{"compound": "Cu5O4S", "space_group": "P63/mmc", "method": "ML-HSE06", "predicted E_gap [eV]": 0.16}
{"compound": "Pb8ZrSn7O24", "space_group": "Pm-3m, no. 221", "method": "ML-HSE06", "predicted E_gap [eV]": 3.07}
{"compound": "Al2AsP", "space_group": "R3m", "method": "an ML model of an optimally tuned hybrid with spin-orbit coupling", "predicted E_gap [eV]": 2.32}
{"compound": "Y3NdHf4O14", "space_group": "P1, no. 1", "method": "ML-GW (G0W0@HSE06)", "remark": "4f levels left out", "predicted E_gap [eV]": 7.14}
{"compound": "K2BaCaH6", "space_group": "P21/c", "method": "ML-HSE06", "predicted E_gap [eV]": 4.03}
{"compound": "Ac3SbSe3", "space_group": "I4_132, no. 214", "method": "ML-HSE06", "predicted E_gap [eV]": 1.29}
{"compound": "Li3CuV4O12", "space_group": "C2", "method": "ML-HSE06", "predicted E_gap [eV]": 1.99}
{"compound": "FeIn2TaS6", "space_group": "P-31m, no. 162", "method": "ML-HSE06+D3", "predicted E_gap [eV]": 0.13}
{"compound": "K4MnPa4(CO3)8·8H2O", "space_group": "P-1", "method": "ML-HSE06", "predicted E_gap [eV]": 3.59}
{"compound": "LiLu2CuSe4", "space_group": "P2/m", "method": "ML-HSE06", "predicted E_gap [eV]": 1.96}
{"compound": "InIF4", "space_group": "R-3, no. 148", "method": "ML-HSE06", "predicted E_gap [eV]": 2.54}
{"compound": "CsCa(BH4)3", "space_group": "P2_12_12, no. 18", "method": "ML-HSE06", "predicted E_gap [eV]": 7.32}
{"compound": "Cr2Ge9C9P4", "space_group": "R3m, no. 160", "method": "ML-HSE06", "predicted E_gap [eV]": 0.74}
{"compound": "GaAl2P3", "space_group": "Cc, no. 9", "method": "ML-HSE06", "predicted E_gap [eV]": 2.26}
{"compound": "Cs6KNa2Sc3P6", "space_group": "Ibam, no. 72", "method": "ML-HSE06", "predicted E_gap [eV]": 1.85}
{"compound": "KTlSiS3", "space_group": "C2/m", "method": "ML-HSE06", "predicted E_gap [eV]": 3.09}
{"compound": "Ca11CdO12", "space_group": "P4/mmm", "method": "ML-HSE06", "predicted E_gap [eV]": 4.27}
{"compound": "RaMg2S3", "space_group": "Immm, no. 71", "method": "ML-evGW0", "predicted E_gap [eV]": 4.19}
{"compound": "RbLa2AgW4O16", "space_group": "P1, no. 1", "method": "ML-HSEsol", "predicted E_gap [eV]": 4.06}
{"compound": "GeC6P2H18Br4", "space_group": "P2_1/c, no. 14", "method": "ML-DD-r2SCANH", "predicted E_gap [eV]": 4.83}
{"compound": "Ca5Ti2Ni2", "space_group": "Cmce, no. 64", "method": "ML-HSE06", "predicted E_gap [eV]": 0.00}
{"compound": "Ti3V4Te14", "space_group": "P3_221, no. 154", "method": "ML-HSE06", "predicted E_gap [eV]": 0.00}
{"compound": "Cd3BeSe4", "space_group": "I-42m, no. 121", "method": "ML-HSE06 with spin-orbit coupling", "predicted E_gap [eV]": 1.93}
{"compound": "Cd5(SH)S4Br", "space_group": "Pm, no. 6", "method": "ML-HSE06+D3", "predicted E_gap [eV]": 2.40}
{"compound": "V3Co4PdSe8S4", "space_group": "F-43m, no. 216", "method": "ML-HSE06", "predicted E_gap [eV]": 0.00}
{"compound": "CsNiCrF6", "space_group": "Imma, no. 74", "method": "ML-HSE06", "predicted E_gap [eV]": 4.89}
{"compound": "KLaSiS4", "space_group": "P2_1, no. 4", "method": "ML-HSE06", "predicted E_gap [eV]": 3.81}
{"compound": "Pa3Te2O4F3", "space_group": "Cm, no. 8", "method": "ML-HSE06", "predicted E_gap [eV]": 0.80}
{"compound": "Y4Zr3O12", "space_group": "P1", "method": "ML-DD-r2SCANH with spin-orbit coupling", "predicted E_gap [eV]": 6.75}
{"compound": "Pu2CuPbBr12", "space_group": "P-1, no. 2", "method": "ML-HSE06", "predicted E_gap [eV]": 1.51}
{"compound": "C3H5N2NaO4S", "space_group": "P2_1/c, no. 14", "method": "ML-HSE06", "predicted E_gap [eV]": 6.44}
{"compound": "HgTa4O11", "space_group": "Ima2, no. 46", "method": "ML-HSE06", "predicted E_gap [eV]": 4.11}